Learned estimates of DFT results (not first-principles results).

When the indium arsenide/a-Si0.6Hf0.4O1.71N0.19 interface is calculated with ML-r²SCAN with hybrid band edges (remark: a learned potential made the glass; this method failed a lab check), the CBO (Si0.6Hf0.4O1.71N0.19 relative to InAs) is 4.15 eV.